Y5Ru4Ge [P4/mmm] by ML-r2SCAN => reflection dip wavelength λ$_{dip}$ 429 nm
rhombohedral Ti$_{12}$Ga$_7$Ge$_{14}$Pt$_{12}$ [R$\bar{3}$m] by ML-r2SCAN => reflectivity for light of wavelength 550 nm 52.1 %
monoclinic W$_4$NiO$_{10}$ [P2$_1$/m] by ML-r²SCAN+U+rVV10 => net spin moment 0.001 μ_B/atom
monoclinic IrMgBi$_2$O$_6$ [P2$_1$/c] by ML-r2SCAN => predicted SOC-corrected band gap 0.10 eV